The numbers that follow are not calculations or measurements: all are machine-learned estimates of what the specified method would give. Some random noise has been added.

As for the Hf-Ca pair (Hf$_{i}$–Ca$_{N}$) in disilicon dinitride oxide (Cmc2$_{1}$), the binding energy (positive if they attract) (between neutral defects) with ML-predicted HSE06 comes out at about 3.9 eV.
Next is the Na(110)/bixbyite-type Sc2O3(110) interface after the addition of 1.42 ML of sulfur (remark: this method failed a lab check: a work of adhesion's change between two substrates), where ML-predicted r²SCAN+rVV10 puts the separation energy per unit area (after relaxation, impurity kept on the side that minimizes the energy) at 0.25 J m⁻².
The value we adopt for the ML-predicted HSE06 pair binding energy (neutral defects, > 0 is attractive) of a manganese-on-zirconium substitution complexed with a missing silicon atom in zircon (ZrSiO<sub>4</sub>) is 3.1 eV.
Result for In(101) deposited over phosphorus at an areal density of 8.4 nm^-2 on Al2O3(100) (β-gallia type) (remark: not checked against measurements), ML-predicted r2SCAN level, relaxed separation work (lower of the values for leaving the impurity on the film or on the substrate): 0.0 J m⁻².
We consider the ($\mathrm{Hf_{i}}$–$\mathrm{Zn_{i}}$) defect complex in alpha-quartz silicon(IV) oxide (#154), for which the ML-predicted HSE06 binding energy (positive if they attract) (between neutral defects) is 1.4 eV.
Note on an interface holding chlorine at a dose of 1.2e15 cm^-2 between Sn(100) and Al-ended 211 MAX-type V2AlC(0001) (remark: not checked against measurements): work of separation (relaxed separated slabs minus the joined interface, per unit area, with the impurity on its preferred side) with ML-predicted r2SCAN is 0.7 J m⁻².
Property: best-site segregation energy (interface minus semiconductor interior); system: the ScPt3 (relaxed from COD 1523300)/Si(100) interface with an interstitial sodium atom (remark: an idealized interface); ML-predicted r2SCAN value: about -1.2 eV.
Result for the niobium interstitial at the Si(100) face beneath a layer of a-Y2O3 (remark: an idealized interface; a learned potential made the glass), ML-predicted r2SCAN level, interface segregation energy (lowest-energy interface site minus semiconductor bulk site): -0.12 eV.
The ML-predicted HSE06 data give the binding energy E_b (neutral pair from neutral constituents, energy released on pairing) for N on Sb's site next to interstitial S in zinc-blende GaSb (F-43m) as about 1.9 eV.
Result for substitutional tin at the interface between Sr5Ge3 and Ge(110) (remark: an idealized interface), ML-predicted r2SCAN level, interface segregation energy (referenced to the dopant inside the semiconductor, negative if the best interface site attracts it): -0.8 eV.
Checked the ML-predicted r2SCAN energy of segregation (dopant at the optimal interface site minus dopant in the semiconductor) for the a-Y0.9Hf0.1O1.55/SiGe3(001) interface with substitutional zinc (remark: an idealized interface; a learned potential made the glass) and got -0.76 eV.
As for a vacancy–gallium defect pair (Va_Ge–Ga_Ge) in α-quartz GeO₂, the pairing energy (positive if bound) for neutral defects with ML-predicted HSE06 comes out at 2.7 eV.
This section concerns Li on Ge's site next to interstitial Au in zinc-blende SiGe (F-43m, an ordered alloy), whose binding energy (positive if bound) for neutral pair from neutral constituents in ML-predicted HSE06 is about 3.53 eV.
Applied to Ru on a lattice site neighboring an interstitial Li atom in silicon, ML-predicted HSE06 gives the binding energy (positive if they attract) (between neutral defects) as 1.7 eV.
When the Sc(0001)/ζ-Fe2N-type W2C(111) interface with an amount of hydrogen equivalent to 1.07 ML (remark: not checked against measurements) is treated with ML-predicted r2SCAN, the relaxed separation work is about 3.1 J m⁻².
Result for Ir(111) on HfO2(111) (baddeleyite type) with chlorine at 0.13 monolayer coverage where the two meet (remark: not checked against measurements), ML-predicted r2SCAN level, work of adhesion (energy per area to part the interface into relaxed surfaces, leaving the impurity where the energy is lower): 0.2 J m⁻².
